Estimated by a model fitted to DFT

[ML-predicted HSE06] 4H-SiC, complex of a single Al atom replacing C and Co at an interstitial site at nearest-neighbour separation (remark: shallow levels aren't counted): transition level below conduction band (0/-1) = 0.03 eV
[ML-predicted HSE06] monoclinic ZrO2 (P21/c), Fe_Zr-Zn_Zr complex: binding energy (positive if they attract) (Fermi level at the host's own trapped hole's level) = 0.21 eV
[ML-estimated r2SCAN] zinc-blende ZnSe, W on the Zn site paired with a Zn vacancy, q = +2: migration barrier = 1.93 eV
[estimated HSE06] zinc-blende InP, nearest-neighbour pair of the Co_i defect and the B_In substitutional defect: binding energy (positive if they attract) (B_In(0) + Co_i(+2) → B_In–Co_i(+2)) = 0.32 eV
[ML-estimated HSE06] polar orthorhombic HfO2, V_Hf defect immediately neighbouring a single N atom replacing O (remark: shallow levels aren't counted): (-1/-3) level measured from the valence band maximum = 2.95 eV
[surrogate HSE06] rutile GeO2, Cd_Ge-P_Ge complex: binding energy (positive if they attract) (between neutral defects) = 3.91 eV
[estimated HSE06] fluorite CeO2, nearest-neighbor pair of a H_i interstitial and a Sc_Ce substitution: pair binding energy at total charge +1 = 0.55 eV
[surrogate HSE06] HfZrO4 (Pc), Al at a Zr site next to Re on the Hf site, an ordered alloy (remark: shallow levels aren't counted): location of ε(-5/-6) above the valence band edge = 5.57 eV
[ML-r2SCAN] In2O3 (Ia-3), Al_int in the +1 charge state, bixbyite: energy barrier for diffusion (excluding formation) = 1.55 eV
[estimated r2SCAN] hexagonal La2O3, +3 state of interstitial Br: migration enthalpy = 1.45 eV
[ML-estimated HSE06] hafnon, HfSiO4, Na at a site normally held by Hf with B at a site normally held by Si as its nearest neighbour (remark: shallow levels aren't counted): -1/-2 thermodynamic level below the CBM = 5.64 eV
[surrogate HSE06] wurtzite GaN, Te on the N sublattice next to interstitial N (remark: shallow levels aren't counted): thermodynamic +1/0 level above the valence band = 1.7 eV
[ML-estimated r2SCAN] SiGe (F-43m), interstitial I diffusion, ordered zinc-blende, charge +1: diffusion barrier = 1.8 eV
[surrogate HSE06] wurtzite ZnO, complex of one Se atom in place of a host O atom and substitutional Na on the Zn site at nearest-neighbour separation: binding energy (positive if they attract) (Na_Zn(-1) + Se_O(0) → Na_Zn–Se_O(-1)) = -0.11 eV
[surrogate HSE06] alpha-quartz SiO2, F at an O site paired with a Na interstitial: fixed-charge binding energy (q = +2) = -1.07 eV
[estimated HSE06] beta-Ga2O3 (C2/m), nearest-neighbor pair of Zr substituting for Ga and Cd at a Ga site: binding energy (positive if they attract) (Cd_Ga(-1) + Zr_Ga(+1) → Cd_Ga–Zr_Ga(0)) = 0.54 eV
[ML-estimated HSE06] rutile SnO2, Mg_Sn-H_i complex: binding energy (positive if they attract) (Mg_Sn(-2) + H_i(+1) → Mg_Sn–H_i(-1)) = 1.41 eV
[ML-predicted HSE06] diamond, complex of O on the C site and a Cr_i interstitial: neutral complex dissociation energy = 5.52 eV
[estimated HSE06] bixbyite Y2O3, complex of Mn substituting for Y and Zr on the Y site: complex binding energy, Mn_Y(0) + Zr_Y(+1) → Mn_Y–Zr_Y(+1) = 0.22 eV
[ML-estimated HSE06] diamond cubic Si (Fd-3m), one F atom in an interstitial position next to K on the Si sublattice (remark: shallow levels aren't counted): E(0/-1) − E_VBM = 0.9 eV
[ML-HSE06] CuAu-I ordered InGaAs2 (P-4m2), nickel atom occupying a gallium site paired with an extra, interstitial beryllium atom, an ordered alloy: binding energy of the +1 complex = 0.8 eV
[ML-HSE06] alpha-Al2O3 (R-3c), F at a site normally held by O paired with the Re_Al substitutional defect at nearest-neighbour distance: energy gain upon F_O(+1) + Re_Al(+2) → F_O–Re_Al(+3) = -0.94 eV
[ML-estimated HSE06] cubic AlAs, Ag on Al's site next to C on Al's site: binding energy of the complex formed via Ag_Al(-1) + C_Al(+1) → Ag_Al–C_Al(0) = 0.84 eV
[ML-HSE06] sinoite (Si2N2O), Re in place of one Si atom paired with a Si atom at an interstitial site (remark: shallow levels aren't counted): transition level above valence band (+4/+3) = 0.07 eV
[estimated HSE06] MgO (Fm-3m), Ga_Mg substitution paired with a Be atom at an interstitial site: energy lowering upon pairing, Ga_Mg(-1) + Be_i(0) → Ga_Mg–Be_i(-1) = 0.94 eV
[ML-estimated HSE06] zinc-blende CdTe, beryllium atom occupying a cadmium site paired with a hafnium atom occupying a cadmium site: E_B (neutral) = 0.09 eV
[ML-predicted HSE06] w-AlN, C on the Al sublattice next to substitutional Mo on the Al site: complex binding energy for total charge +1 = 0.78 eV
[estimated HSE06] ZrSiO4 (I41/amd), 1NN complex of the Sn_Zr substitutional defect with Y occupying one Zr site (remark: shallow levels aren't counted): location of ε(+1/0) above the valence band edge = 0.06 eV
[ML-predicted HSE06] β-Si3N4, Se on N's site next to Y on Si's site: energy lowering upon pairing, Se_N(+1) + Y_Si(0) → Se_N–Y_Si(+1) = 0.59 eV
[ML-HSE06] 2H-MoS2 (P63/mmc), single B atom replacing Mo next to substitutional Ti on the Mo site: binding energy with the Fermi level at the conduction band's bottom = -1.47 eV
[estimated r2SCAN] NiSi2 (Fm-3m), As_Ni-V_Ni pair, fluorite-type: energy barrier for diffusion (excluding formation) = 3.09 eV
[surrogate HSE06] 2H-WSe2 (P63/mmc), 1NN complex of substitutional Ta on the W site with substitutional Hf on the W site: binding energy of the -1 complex = -0.03 eV